ML estimates for known or invented materials (not simulated directly)

compound  space group  case  functional  remark  result
Mo2O5F2  Fmm2, no. 42  -  ML-DFT-r2SCAN  -  predicted band gap 2.57 eV
Na3U4O12  R-3, no. 148  N_O  ML-r²SCAN with HSE06 band edges  further charges may be stable  transition level above valence band (+1/0) 0.98 eV
TmAuGa2(010) surface  Cmcm, no. 63  -  ML-DFT-r2SCAN  -  surface energy 1.11 J/m2
Pd3VTe4(100) surface  Cmm2, no. 35  -  ML-DFT-r2SCAN  -  surface energy 0.24 J/m2